Machine-learning estimates for known or invented materials (not simulated directly)

We ran ML-r2SCAN meta-GGA on the Rb2NaYCl6(1 1 0) surface (Fm-3m) and found that its VBM depth below vacuum is 7.30 eV. When the (01-12) surface of Y32Bi3Rh9CSe3S16 (P3m1) is calculated with ML-RPBE, the adsorption energy of HCOO calculated with the RPBE functional is -2.98 eV. When amorphous Al0.21As0.29Te0.25Se0.25 is calculated with ML-r2SCAN+rVV10 (remark: a learned potential made the glass), the formation energy per atom is -0.30 eV per atom. We ran ML-r2SCAN meta-GGA on a crystalline Hf3TaN4 gate electrode on Al2O3 (remark: a learned potential made the glass; this method failed a lab check) and found that its effective metal work function is 4.93 eV.